non-crystalline Ge36Te26Se15S23 by ML-r²SCAN+rVV10 (remark: a learned potential made the glass) → volumetric mass density 4.35 g/cm3
non-crystalline Ge25Sb17Te34Se24 by ML-r²SCAN+rVV10 (remark: a learned potential made the glass) → volumetric mass density 5.29 g/cm3
non-crystalline Si0.7Ga0.23Y0.07O1.3N0.367 by ML-r²SCAN+rVV10 (remark: a learned potential made the glass) → volumetric mass density 3.19 g/cm3
amorphous In7Te93 by ML-r²SCAN+rVV10 (remark: a learned potential made the glass) → volumetric mass density 5.79 g/cm3
amorphous Y66Ge25Zr9 oxide by ML-r²SCAN+rVV10 (remark: a learned potential made the glass) → volumetric mass density 5.08 g/cm3
a-Al49Co16Cr5B30 by ML-r2SCAN meta-GGA (remark: a learned potential made the glass) → volumetric mass density 4.26 g/cm3
non-crystalline 63.9SnO2·28.6In2O3·7.5Ga2O3 by ML-r²SCAN+rVV10 (remark: a learned potential made the glass) → volumetric mass density 6.61 g/cm3
amorphous In48Lu30As22 oxide by ML-r²SCAN+rVV10 (remark: a learned potential made the glass) → volumetric mass density 7.08 g/cm3
non-crystalline In22Ge32Si11Se35 by ML-r²SCAN+rVV10 (remark: a learned potential made the glass) → volumetric mass density 5.10 g/cm3
amorphous Al13Te48S39 by ML-r²SCAN+rVV10 (remark: a learned potential made the glass) → volumetric mass density 4.35 g/cm3
non-crystalline As7Te77Se16 by ML-r²SCAN+rVV10 (remark: a learned potential made the glass) → volumetric mass density 5.51 g/cm3
non-crystalline Hf0.86Ti0.14O1.455N0.364 by ML-r²SCAN+rVV10 (remark: a learned potential made the glass) → volumetric mass density 9.06 g/cm3
non-crystalline 78SiO2-22La2O3 (mol%) by ML-r²SCAN+rVV10 (remark: a learned potential made the glass) → volumetric mass density 4.02 g/cm3
a-Co59Nb21Fe20 by ML-r2SCAN meta-GGA (remark: a learned potential made the glass) → volumetric mass density 8.68 g/cm3
amorphous Si61Ni16Zr16B7 oxynitride with 46% N by ML-r²SCAN+rVV10 (remark: a learned potential made the glass) → volumetric mass density 3.45 g/cm3
non-crystalline 54.3P2O5-36.2Al2O3-9.5WO3 (mol%) by ML-r²SCAN+rVV10 (remark: a learned potential made the glass) → volumetric mass density 2.72 g/cm3
a-W76Ir22Fe2 by ML-r2SCAN meta-GGA (remark: a learned potential made the glass) → volumetric mass density 16.65 g/cm3
a-Hf57Mg13Fe9B21 by ML-r2SCAN meta-GGA (remark: a learned potential made the glass) → volumetric mass density 11.04 g/cm3
amorphous Ga78Nb12Mo10 oxide by ML-r²SCAN+rVV10 (remark: a learned potential made the glass) → volumetric mass density 5.08 g/cm3
non-crystalline 22.7In2O3·40.5ZnO·36.8SnO2 by ML-r²SCAN+rVV10 (remark: a learned potential made the glass) → volumetric mass density 6.49 g/cm3
non-crystalline 62.7TiO2-20.5Ta2O5-12SiO2-4.8BaO (mol%) by ML-r²SCAN+rVV10 (remark: a learned potential made the glass) → volumetric mass density 5.33 g/cm3
amorphous In8Se92 by ML-r²SCAN+rVV10 (remark: a learned potential made the glass) → volumetric mass density 4.47 g/cm3
non-crystalline Ga24Ge28Se38S10 by ML-r²SCAN+rVV10 (remark: a learned potential made the glass) → volumetric mass density 4.68 g/cm3
non-crystalline 65.1ZnO-18.3Ga2O3-16.6ZrO2 (mol%) by ML-r²SCAN+rVV10 (remark: a learned potential made the glass) → volumetric mass density 5.39 g/cm3
amorphous Al47La33Ta20 oxide by ML-r²SCAN+rVV10 (remark: a learned potential made the glass) → volumetric mass density 5.60 g/cm3
amorphous Co52Ti42Hf6 oxide by ML-r²SCAN+rVV10 (remark: a learned potential made the glass) → volumetric mass density 5.13 g/cm3
non-crystalline 78MgO·22SiO2 by ML-r²SCAN+rVV10 (remark: a learned potential made the glass) → volumetric mass density 2.92 g/cm3
non-crystalline 33.3Nb2O5-37.4ZnO-17.1Bi2O3-12.2La2O3 (mol%) by ML-r²SCAN+rVV10 (remark: a learned potential made the glass) → volumetric mass density 6.12 g/cm3
amorphous Ge9Te69S22 by ML-r²SCAN+rVV10 (remark: a learned potential made the glass) → volumetric mass density 5.01 g/cm3
non-crystalline Sc68Ti23Se9 by ML-r²SCAN+rVV10 (remark: a learned potential made the glass) → volumetric mass density 3.57 g/cm3
non-crystalline Si0.66Al0.31Y0.03O1.471N0.239 by ML-r²SCAN+rVV10 (remark: a learned potential made the glass) → volumetric mass density 2.68 g/cm3
non-crystalline As21Sb49Te30 by ML-r²SCAN+rVV10 (remark: a learned potential made the glass) → volumetric mass density 5.90 g/cm3